Machine-learning estimates, not calculations

Within ML-r2SCAN+rVV10, Al(111) on Si-ended Mo5Si3(110) (W5Si3 structure) (remark: this method has passed no lab check, and failed one on pairs that react) is found to have a work of separation of 2.14 J m⁻².
the hexagonal PtSn(10-10)/cubic BaO(100) interface was studied in ML-r2SCAN+rVV10 (remark: this method failed a lab check: work of separation), where its work of separation equals 0.84 J m⁻².